# Learned estimates of DFT results for possibly hypothetical materials (not calculations)

a-SiO₂/Ni₃Mo interface
functional: ML-r2SCAN
remark: a learned potential made the glass
unrelaxed Wad: 0.72 J m⁻²

amorphous Ge0.8Al0.2O1.9 on monolayer WS2
functional: ML-r2SCAN with hybrid band edges
remark: a learned potential made the glass; this method failed a lab check
CBO (Ge₀.₈Al₀.₂O₁.₉ relative to WS₂): 0.46 eV

CoAl(110) on CeO2(111) (fluorite structure)
functional: ML-r2SCAN+rVV10 with HSE06 band edges
electron barrier height: 0.74 eV

AlVMoO4 (Imma)
functional: ML-r2SCAN+U
remark: without LO-TO splitting
highest-frequency Γ mode without LO–TO splitting: 710 cm⁻¹

bilayer NaTaI₆
functional: ML-r2SCAN+rVV10
remark: this method failed a lab check
W_sep: 0.224 J m⁻²

LiTcO₄·3H₂O (P6₃mc)
functional: ML-r2SCAN+rVV10
electron effective mass m*: 11.6 m_0

InAg₂Ca (R3̄m)
functional: ML-r2SCAN
ħω_p: 6.16 eV

a-ZrO₂/In₃Hf interface, with 7 interfacial O atoms per nm²
functional: ML-r2SCAN
remark: a learned potential made the glass; this method failed a lab check
WF_eff: 4.18 eV

Mg(0001) on NaCl(001) (rock salt structure)
functional: ML-r2SCAN+rVV10 with HSE06 band edges
electron barrier height: 2.61 eV

(100)-oriented AgScBaSe₃ surface (Cmcm), from the bulk band edges
functional: ML-HSE06
IP: 4.66 eV

amorphous Ga25Ge19Se48Te8
functional: ML-HSE06
remark: a learned potential made the glass
estimated E_gap (excl. tail states): 2.15 eV

Nb₆C₅/In₂AsP(001) contact
functional: ML-r2SCAN
interface energy E_int: 0.93 J m⁻²

orthorhombic SrZnO₂(100)/cubic BP(111)B heterojunction
functional: ML-r2SCAN+rVV10 with HSE06 band edges
VBO (SrZnO₂ − BP): -2.20 eV

In₀.₅₆₂₅Ga₀.₄₃₇₅As–Al₀.₈₁₂₅Ga₀.₁₈₇₅As heterointerface, (001) orientation, at the in-plane lattice constant of GaAs
functional: ML-HSE06 with spin–orbit coupling
remark: this method failed a lab check
VBO (In₀.₅₆₂₅Ga₀.₄₃₇₅As − Al₀.₈₁₂₅Ga₀.₁₈₇₅As): 0.66 eV

VHf₃Ca₄N₈ (R3̄m)
functional: ML-r2SCAN
bulk modulus K: 180 GPa

C₁₆H₁₆AuPO₂ (P1̄)
functional: ML-r2SCAN+rVV10
estimated bandgap energy: 3.42 eV